These calculated values have been blurred a little, so none is exact

Within approximate HSE06, a complex of W replacing a Hf atom and an O_i interstitial in monoclinic HfO2 (remark: the host may rearrange around W_Hf–O_i(-4)) is found to have an energy released by the reaction W_Hf(-1) + O_i(-2) + e⁻ → W_Hf–O_i(-4) of -0.14 eV.
The O_C substitutional defect paired with the Mg_Si substitutional defect at nearest-neighbour distance in 4H-SiC was studied in approximate HSE06, where its binding energy, neutral complex from neutral partners equals 6.42 eV.
Interstitial copper beside an aluminum atom occupying a silicon site in c-Si was studied in approximate HSE06, where its binding energy (positive if they attract) (between neutral defects) equals 1.44 eV.
Within approximate HSE06, a single Li interstitial and S substituting for O on neighbouring sites in α-quartz SiO2 (remark: S_O–Li_i(+1) is lower with its parts further apart) is found to have a binding energy of the pair in charge state +1 of -0.86 eV.
N on the O site next to a H atom at an interstitial site in theta-Al2O3 in C2/m was studied in approximate HSE06, where its binding energy of the pair in charge state +2 equals -0.25 eV.